Surrogate-model predictions

At the ML-estimated r2SCAN+rVV10 level, cadmium (10-10) [P63/mmc]/barium iodide (001) [Pnma] (remark: this method failed a lab check: work of separation) shows a work per unit area to separate the interface into two free surfaces of 0.36 J m⁻². At the ML-estimated r2SCAN+rVV10 level, titanium nitride (001)/pentatungsten trisilicide (101) (remark: this method has passed no lab check, and failed one on pairs that react) shows a reversible work per unit area to separate the interface into two free surfaces of 2.85 J m⁻². According to ML-estimated r2SCAN+rVV10, V2GaC (0001) [P63/mmc]/platinum silicide (011) [Pnma] has a work per unit area to separate the interface into two free surfaces of 3.87 J m⁻². According to ML-estimated r2SCAN+rVV10, Co2AlSi2 (01-11) [P-3m1]/thorium dioxide (110) [Fm-3m] (remark: this method failed a lab check: work of separation) has a work per unit area to separate the interface into two free surfaces of 1.2 J m⁻². According to ML-estimated r2SCAN+rVV10, I222 Ag2BaSnS4(001) on P3221 CaIr2P2(10-10) has a work per unit area to separate the interface into two free surfaces of 1.24 J m⁻². At the ML-estimated r2SCAN+rVV10 level, titanium carbide (100) [Fm-3m]/LaMg2 (110) [Fd-3m] shows a work per unit area to separate the interface into two free surfaces of 2.1 J m⁻². According to ML-estimated r2SCAN+rVV10, Pt3Ge (101) [I4/mcm]/lead telluride (100) [Fm-3m] (remark: this method failed a lab check: work of separation) has a work per unit area to separate the interface into two free surfaces of 1.37 J m⁻². According to ML-estimated r2SCAN+rVV10, titanium digermanide (010) [Fddd]/aluminum antimonide (100) [F-43m] (remark: this method failed a lab check: work of separation) has a work per unit area to separate the interface into two free surfaces of 1.4 J m⁻². At the ML-estimated r2SCAN+rVV10 level, tungsten (100) [Pm-3n]/scandium niobate (110) [P2/c] (remark: this method failed a lab check: work of separation) shows a work per unit area to separate the interface into two free surfaces of 2.4 J m⁻². According to ML-estimated r2SCAN+rVV10, Cu2SnTe3 (101) [Imm2]/titanium ditelluride (0001) [P-3m1] has a work per unit area to separate the interface into two free surfaces of 0.39 J m⁻². According to ML-estimated r2SCAN+rVV10, titanium disilicide (010) [Cmcm]/ZrRu (100) [Pm-3m] has a work per unit area to separate the interface into two free surfaces of 5.11 J m⁻². At the ML-estimated r2SCAN+rVV10 level, hafnium disilicide (021) [Cmcm]/SrSn2As2 (0001) [R-3m] shows a work per unit area to separate the interface into two free surfaces of 0.89 J m⁻². At the ML-estimated r2SCAN+rVV10 level, copper indium oxide (11-20) [R-3m]/tin dioxide (110) [P42/mnm] shows a work per unit area to separate the interface into two free surfaces of 1.71 J m⁻². According to ML-estimated r2SCAN+rVV10, tungsten (110)/indium tantalate (010) (remark: this method failed a lab check: a work of adhesion's change between two substrates) has a reversible work per unit area to separate the interface into two free surfaces of 2.28 J m⁻². According to ML-estimated r2SCAN+rVV10, Fm-3m Co2FeAl(110) on P-3m1 Ni2In3(10-10) has a work per unit area to separate the interface into two free surfaces of 2.76 J m⁻². According to ML-estimated r2SCAN+rVV10, Ta2AlC (0001) [P63/mmc]/Co2MnAl (100) [Fm-3m] has a work per unit area to separate the interface into two free surfaces of 5.05 J m⁻².